compound & symmetry & system & theory & remark & result \\
\hline
cubic LaTe(100) on a cubic ZnS(110) substrate & - & - & ML-r2SCAN+rVV10 with HSE06 band edges & this method failed a lab check & barrier height Φ$_{Bn}$ 0.83 eV \\
Ag$_{3}$SbTe$_{3}$ & R3c, No. 161 & - & ML-r²SCAN & - & high-frequency relative permittivity 15.3 \\
LuCdPSe & P-3 & (0001) surface & ML-r2SCAN+rVV10 & - & valence band maximum below the vacuum level 5.79 eV \\
KCr$_{2}$SbO$_{8}$ & P$\bar{1}$, No. 2 & - & ML-r²SCAN & - & K$_{0}$ 27.1 GPa \\
melt-quenched amorphous Se$_{34}$Si$_{32}$As$_{24}$Ge$_{10}$ & - & - & ML-r2SCAN with HSE06's shift & a learned potential made the glass; this method failed a lab check & predicted Tauc-plot optical bandgap 1.45 eV \\
In0.8125Ga0.1875As/In0.5Al0.5P on GaAs(001) & - & - & ML-HSE06 + spin-orbit coupling & this method failed a lab check & barrier height for electrons going from In$_{0.8125}$Ga$_{0.1875}$As to In$_{0.5}$Al$_{0.5}$P 0.72 eV \\
Rb$_{2}$CeY$_{2}$Ag$_{2}$Se$_{2}$S$_{5}$ & P2$_{1}$/c, No. 14 & - & ML-r²SCAN & - & hole effective mass 1.15 mₑ \\
GaHfV$_{2}$N$_{2}$ & P6$_{3}$/mmc, No. 194 & - & ML-r²SCAN & - & plasma energy 2.38 eV \\
Mn17GeSe2F38 & P-1 & - & ML-r2SCAN+U and HSE06 & - & high-frequency relative permittivity 2.53 \\
Hg$_{5}$Cu$_{3}$Te$_{8}$ & P$\bar{4}$, No. 81 & - & ML-HSE06 & - & predicted electronic band gap 0.00 eV \\
HfZr$_{2}$GeC$_{2}$ & P6$_{3}$/mmc, No. 194 & (20$\bar{2}$1) surface & ML-r²SCAN & - & specific surface energy 2.03 J/m² \\
SrNi$_{2}$As$_{2}$ & I4/mmm, No. 139 & neutral V$_{Ni}$, in the nickel-rich limit & ML-r²SCAN & - & energy of formation 0.50 eV \\
WS$_{2}$ monolayer covered by Al$_{0.8}$Y$_{0.2}$O$_{1.5}$ & - & - & ML-r2SCAN with hybrid band edges & a learned potential made the glass; this method failed a lab check & barrier height for electrons going from WS$_{2}$ to Al$_{0.8}$Y$_{0.2}$O$_{1.5}$ 2.14 eV \\
HfTiPt & I4mm, No. 107 & - & ML-r²SCAN & - & E$_{form}$ -0.75 eV per atom \\
Ti$_{2}$Pd$_{3}$ deposited on ZnS(110) & - & - & ML-r²SCAN & - & energy per unit interface area 0.38 J/m² \\
InAlO3 & P21/c & (11-1) surface & ML-r²SCAN & - & valence band maximum below the vacuum level 6.77 eV \\